Estimated by a model fitted to DFT

m-hafnia, nearest-neighbor Li_Hf–Sn_Hf pair
functional: ML-estimated HSE
remark: shallow levels aren't counted
transition level above valence band (+1/0): 0.66 eV

4H-silicon carbide, nearest-neighbor P_C–S_Si pair
functional: ML-HSE
binding energy (positive if they attract) (Fermi level at the conduction band's bottom): 1.12 eV